Estimates, from a fitted model

For each compound: ML-estimated Young's modulus E [gigapascals]; ML-estimated room-temperature thermal conductivity [W/(m K)]; ML-estimated formation enthalpy [eV/atom]
LaCrN$_{3}$ (R3c, rhombohedral) | 208 8.3 -1.0
germanium(II) oxide | 74 6.4 -1.4
Mg$_{3}$Sb$_{1.5}$Bi$_{0.49}$Te$_{0.0099}$Se$_{0.0001}$ | 38.5 1.25 -0.46
SrH$_{2}$O$_{2}$ | 48.4 8.1 -2.0
Eu0.01Cu0.99Cl2 | 21.4 1.94 -0.76
Al$_{3}$W$_{5}$ | 326 19.6 -0.09
Ni2.85Pd0.15Si | 243 8.8 -0.46
MoSi | 333 24.8 -0.42
CaBiN4O4 | 45.8 1.40 -0.8
Ni0.22Co0.78 | 224 115 -0.03
TbAl$_{20}$Cu$_{2}$ | 124 39.0 -0.16
Fm-3m Ti0.23Hf0.77P | 214 14.5 -1.4
Sr₄CeRu₃O₁₂ (No. 12) | 136 1.90 -2.4
Rb$_{4}$Ge$_{9}$ (P2$_{1}$/m, monoclinic) | 29.2 1.13 -0.22
Ta2.8Si1.2 | 319 17.8 -0.50
Ta$_{0.8}$V$_{0.2}$C | 505 25.8 -0.69